Estimates from a network trained on simulations for real and hypothetical materials:

At the ML-r2SCAN level, the Si(110)/NiSb$_{2}$ interface shows an interfacial energy of 0.61 J m-2.

At the ML-r2SCAN level, the 3C-SiC(001)/ZrOs interface shows an interfacial energy of 1.64 J m-2.

According to ML-r2SCAN, the SiGe(110)/TiCu$_{2}$Al interface has an interfacial energy of 0.93 J m-2.

At the ML-r2SCAN level, the CdZnTe$_{2}$(001)/Cu$_{2}$As interface shows an interfacial energy of 0.46 J m-2.

At the ML-r2SCAN level, the In$_{2}$AsP(110)/TiGa$_{3}$ interface shows an interfacial energy of 0.98 J m-2.

At the ML-r2SCAN level, the Ge(111)/Ti$_{2}$Pd$_{3}$ interface shows an interfacial energy of 0.12 J m-2.

At the ML-r2SCAN level, the AlN(10$\bar{1}$0)/ZrCo$_{2}$ interface shows an interfacial energy of 1.98 J m-2.

According to ML-r2SCAN, LaCu2 on 3C-SiC(001) has an interfacial energy of 1.31 J m-2.

According to ML-r2SCAN, Sb on ZnTe(110) has an interfacial energy of 0.58 J m-2.

At the ML-r2SCAN level, CuTe on c-BN(110) shows an interfacial energy of 3.42 J m-2.

According to ML-r2SCAN, the Ga$_{2}$AsP(001)/TiC interface has an interfacial energy of 0.58 J m-2.

At the ML-r2SCAN level, CoGa on ZnSe(001) shows an interfacial energy of 0.90 J m-2.

At the ML-r2SCAN level, the β-Ga$_{2}$O$_{3}$(001)/Rh interface shows an interfacial energy of 2.34 J m-2.

According to ML-r2SCAN, the AlN(0001)/Ta$_{5}$B$_{6}$ interface has an interfacial energy of 2.88 J m-2.

At the ML-r2SCAN level, the Si(001)/NbAu$_{2}$ interface, with segregated S shows an interfacial energy of 0.84 J m-2.

According to ML-r2SCAN, the ZnS(110)/Yb$_{3}$Ge$_{5}$ interface has an interfacial energy of -0.47 J m-2.

At the ML-r2SCAN level, the AlN(0001)/MnSi interface shows an interfacial energy of 3.05 J m-2.

At the ML-r2SCAN level, the GaN(000$\bar{1}$)/BaGe interface shows an interfacial energy of 1.22 J m-2.

At the ML-r2SCAN level, W on AlAs(001) shows an interfacial energy of 2.18 J m-2.

According to ML-r2SCAN, the CdS(0001)/Ni$_{2}$Ge interface has an interfacial energy of 1.02 J m-2.

At the ML-r2SCAN level, the Ga$_{2}$AsP(001)/ScIn$_{3}$ interface shows an interfacial energy of 0.28 J m-2.

At the ML-r2SCAN level, the ZnSe(001)/HfGe$_{2}$ interface shows an interfacial energy of -0.15 J m-2.

According to ML-r2SCAN, the GaP(110)/ZrVSi interface has an interfacial energy of 0.12 J m-2.

At the ML-r2SCAN level, the CdSe(000$\bar{1}$)/Ba interface shows an interfacial energy of -4.20 J m-2.

At the ML-r2SCAN level, the BP(001)/Zr$_{2}$Rh interface shows an interfacial energy of 0.19 J m-2.

At the ML-r2SCAN level, the diamond(110)/Ni$_{3}$B interface shows an interfacial energy of 4.01 J m-2.

At the ML-r2SCAN level, TaC on AlSb(001) shows an interfacial energy of 1.60 J m-2.

According to ML-r2SCAN, the 6H-SiC(0001)/NiAs interface has an interfacial energy of 1.51 J m-2.

According to ML-r2SCAN, PdCoO2 on c-BN(001) has an interfacial energy of -1.91 J m-2.

At the ML-r2SCAN level, the c-BN(110)/Ru interface shows an interfacial energy of 4.43 J m-2.

According to ML-r2SCAN, Ta3B4 on InGaP2(110) has an interfacial energy of 1.53 J m-2.

According to ML-r2SCAN, the CdTe(001)/Sr$_{5}$Ge$_{3}$ interface has an interfacial energy of -1.39 J m-2.